Q: What does ML-r²SCAN+rVV10 give for Ru(0001) on OsB2(110) (ruthenium diboride structure) (remark: this method failed a lab check)?
A: The work of separation W_sep is 4.77 J/m2.

Q: What does ML-r²SCAN+rVV10 give for a Cr(110) coating on C40-structured TaSi2(11−21) (remark: this method failed a lab check)?
A: The work of separation W_sep is 4.13 J/m2.

Q: What does ML-r²SCAN+rVV10 give for a Cu(111) coating on Ga2O3(01−12) (corundum type) (remark: this method failed a lab check)?
A: The work of separation W_sep is 1.42 J/m2.

Task: estimate the ML-r²SCAN+rVV10 result for Cu(001) on Pt2Si(100) (ThH2 structure) (remark: this method failed a lab check).
Answer: work of separation W_sep 3.22 J/m2

Task: estimate the ML-r²SCAN+rVV10 result for Ag(001) on B-ended ScB2(11−21) (aluminium diboride structure) (remark: this method failed a lab check).
Answer: work of separation W_sep 2.47 J/m2

Q: What does ML-r²SCAN+rVV10 give for an Al3Sc(111) coating on TaN(110) (rock salt type) (remark: this method failed a lab check)?
A: The work of separation W_sep is 3.21 J/m2.

Task: estimate the ML-r²SCAN+rVV10 result for a Sb(0001) coating on Hf-ended orthorhombic perovskite-structured SrHfO3(010) (remark: this method failed a lab check).
Answer: work of separation W_sep 0.43 J/m2

Task: estimate the ML-r²SCAN+rVV10 result for Ni(111) on RuB2(110) (ruthenium diboride structure) (remark: this method failed a lab check).
Answer: work of separation W_sep 4.37 J/m2

Task: estimate the ML-r²SCAN+rVV10 result for Ga(010) on Nb2C(01−12) (anti-CdI2 structure) (remark: this method failed a lab check).
Answer: work of separation W_sep 3.02 J/m2

Q: What does ML-r²SCAN+rVV10 give for Li(110) on N-ended TaN(10−12) (tungsten carbide structure) (remark: this method failed a lab check)?
A: The work of separation W_sep is 2.39 J/m2.

Task: estimate the ML-r²SCAN+rVV10 result for an Ir(001) coating on fluorite-structured CaF2(110) (remark: this method failed a lab check).
Answer: work of separation W_sep 0.66 J/m2

Q: What does ML-r²SCAN+rVV10 give for a NiAl(110) coating on ThH2-structured Pt2Si(100) (remark: this method failed a lab check)?
A: The work of separation W_sep is 3.19 J/m2.

Task: estimate the ML-r²SCAN+rVV10 result for a Rh(111) coating on VSi-ended A15-structured V3Si(001) (remark: this method failed a lab check).
Answer: work of separation W_sep 5.36 J/m2

Task: estimate the ML-r²SCAN+rVV10 result for a CuAu(101) coating on molybdenum disilicide-structured WSi2(001) (remark: this method failed a lab check).
Answer: work of separation W_sep 2.83 J/m2

Q: What does ML-r²SCAN+rVV10 give for Ni(001) on Mo2C(101) (ζ-Fe2N structure) (remark: this method failed a lab check)?
A: The work of separation W_sep is 4.32 J/m2.

Task: estimate the ML-r²SCAN+rVV10 result for a W(110) coating on ilmenite-structured ZnTiO3(0001) (remark: this method failed a lab check).
Answer: work of separation W_sep 1.56 J/m2

Task: estimate the ML-r²SCAN+rVV10 result for a Co(0001) coating on TiSi-ended Mn5Si3-structured Ti5Si3(10−11) (remark: this method failed a lab check).
Answer: work of separation W_sep 3.80 J/m2

Q: What does ML-r²SCAN+rVV10 give for a Na(110) coating on Mo-ended rhombohedral MoB2-structured MoB2(0001) (remark: this method failed a lab check)?
A: The work of separation W_sep is 1.46 J/m2.

Q: What does ML-r²SCAN+rVV10 give for a K(110) coating on antifluorite-structured Na2O(111) (remark: this method failed a lab check)?
A: The work of separation W_sep is 0.19 J/m2.

Q: What does ML-r²SCAN+rVV10 give for CoAl(110) on ZnF2(110) (rutile structure) (remark: this method failed a lab check)?
A: The work of separation W_sep is 0.80 J/m2.

Task: estimate the ML-r²SCAN+rVV10 result for a Rh(001) coating on C40-structured TaSi2(10−11) (remark: this method failed a lab check).
Answer: work of separation W_sep 5.10 J/m2

Task: estimate the ML-r²SCAN+rVV10 result for Re(0001) on CaMoO4(112) (scheelite structure) (remark: this method failed a lab check).
Answer: work of separation W_sep 1.11 J/m2

Task: estimate the ML-r²SCAN+rVV10 result for Fe(110) on NiSi2(111) (fluorite structure) (remark: this method failed a lab check).
Answer: work of separation W_sep 3.59 J/m2

Task: estimate the ML-r²SCAN+rVV10 result for a V(110) coating on Fe2P-structured Pd2Si(11−21) (remark: this method failed a lab check).
Answer: work of separation W_sep 4.17 J/m2

Q: What does ML-r²SCAN+rVV10 give for an Ir(111) coating on Mo-ended tungsten carbide-structured MoC(0001) (remark: this method failed a lab check)?
A: The work of separation W_sep is 5.89 J/m2.

Task: estimate the ML-r²SCAN+rVV10 result for an Os(0001) coating on scheelite-structured LiYF4(112) (remark: this method failed a lab check).
Answer: work of separation W_sep 0.59 J/m2

Task: estimate the ML-r²SCAN+rVV10 result for a Pb(001) coating on Zr-ended orthorhombic perovskite-structured SrZrO3(101) (remark: this method failed a lab check).
Answer: work of separation W_sep 0.54 J/m2

Q: What does ML-r²SCAN+rVV10 give for a Ru(0001) coating on thortveitite-structured Y2Si2O7(110) (remark: this method failed a lab check)?
A: The work of separation W_sep is 1.21 J/m2.

Q: What does ML-r²SCAN+rVV10 give for Ni(001) on HfC(001) (rock salt structure) (remark: this method failed a lab check)?
A: The work of separation W_sep is 3.36 J/m2.

Q: What does ML-r²SCAN+rVV10 give for a Pt(111) coating on TaN-ended ε-Fe2N-structured Ta2N(−12−11) (remark: this method failed a lab check)?
A: The work of separation W_sep is 5.07 J/m2.

Task: estimate the ML-r²SCAN+rVV10 result for Al(111) on In2O3(01−12) (corundum structure) (remark: this method failed a lab check).
Answer: work of separation W_sep 1.93 J/m2

Task: estimate the ML-r²SCAN+rVV10 result for RuAl(110) on CaTiO3(100) (orthorhombic perovskite structure) (remark: this method failed a lab check).
Answer: work of separation W_sep 1.36 J/m2